The following values are all machine-learning estimates of the named functional's results, rather than calculations or measurements. Some random noise has been added.

The stepwise interstitial binding energy that ML-predicted HSE06 hybrid DFT assigns to diamond cubic Si (Fd-3m) containing an extra palladium atom between lattice sites attached to the In3V cluster (remark: all defects neutral) is 2.2 eV.
The short answer is that the ML-predicted r2SCAN meta-GGA solute segregation energy (energy with the dopant at its preferred interface site less that with it in the semiconductor) for a substitutional antimony atom at the interface of SiGe(001) with an overlayer of Sb (remark: an idealized interface) is about -0.7 eV.
At the ML-predicted HSE06 hybrid DFT level, the E_b (neutral pair from neutral constituents, > 0 is attractive) for barium incorporated on the tin sublattice adjacent to an interstitial gold atom in cassiterite (stannic oxide) is 2.6 eV.
Estimated binding energy (positive if bound) for neutral defects for interstitial S adjacent to a substitutional Ba dopant in Si (ML-predicted HSE06 hybrid DFT): 2.3 eV.
With exchange and correlation described by ML-predicted HSE06 hybrid DFT, the complex binding energy (neutral pair from neutral constituents, positive means attraction) for a substitutional B impurity at the Si site adjacent to an interstitial N atom in zinc blende Si<sub>0.5</sub>Ge<sub>0.5</sub> (compositionally ordered alloy) is 1.1 eV.
Modelling one nitrogen atom in an interstitial position located at the Ge(001)/YGe (CrB type) boundary (remark: an idealized interface) with ML-predicted r2SCAN meta-GGA, one finds that the segregation energy (minimum dopant energy over interface sites minus its energy within the semiconductor) is -2.6 eV.
With ML-predicted HSE06 hybrid DFT, the binding energy (positive if they attract) (between neutral defects) for the Mo-Li pair (Moᵢ–Liᵢ) in hexagonal lanthanum sesquioxide is about 0.9 eV.
Based on ML-predicted HSE06 hybrid DFT, the binding energy (positive if they attract) (between neutral defects) for a defect pair of sulfur-site bismuth and sulfur-site chlorine in 2H-MoS<sub>2</sub> (P6<sub>3</sub>/mmc, no. 194) is estimated at 1.44 eV.
The table lists the ML-predicted r2SCAN+rVV10 relaxed separation work (lower of the values for leaving the impurity on the film or on the substrate) for a film of Sn(100) on MnP-structured PtSi(111) with fluorine at an areal density of 5.3 nm^-2 at the interface (remark: this method has passed no lab check, and failed one on pairs that react) as about 0.8 J/m^2.
Applied to Ir on Si(110) with one nickel atom in an interstitial position at the interface (remark: an idealized interface), ML-predicted r2SCAN meta-GGA gives the best-site segregation energy (interface minus semiconductor interior) as -2.31 eV.
Estimated total binding energy (neutral cluster relative to all its separate neutral parts, positive if bound) for a cluster of one P and one Ga substituted next to a vacancy in Si (ML-predicted HSE06 hybrid DFT): 3.08 eV.
For the binding energy of the complex for neutral pair from neutral constituents (isolated defects minus complex) of Ca on Si's site next to interstitial C in diamond cubic Si (Fd-3m), ML-predicted HSE06 hybrid DFT yields 2.6 eV.
For a layer of Au(001) on a substrate of MnP-structured NiGe(011) with hydrogen at 8.4 atoms per nm² sandwiched between them (remark: this method has passed no lab check, and failed one on pairs that react), we find the ML-predicted r2SCAN+rVV10 relaxed work of separation to be 1.85 J/m^2.
The interface segregation energy (lowest-energy interface site minus semiconductor bulk site) obtained with ML-predicted r2SCAN meta-GGA for a substitutional selenium atom located at the Si(110)/Pt boundary (remark: an idealized interface) is -2.0 eV.
The table lists the ML-predicted r2SCAN+rVV10 work of separation (relaxed, with the impurity staying on whichever surface gives the lower energy) for Cr(110) on Ti-ended Mn5Si3-structured Ti5Si3(0001) with a sheet density of 1.2e15 hydrogen atoms per cm² where the two meet (remark: this method has passed no lab check, and failed one on pairs that react) as 2.05 J/m^2.
Estimated full dissociation energy (cost of separating the cluster into a vacancy and individual dopants, all neutral) for the Ga2P2V complex in diamond-cubic Ge (Fd3̄m, no. 227) (ML-predicted HSE06 hybrid DFT): about 3.6 eV.
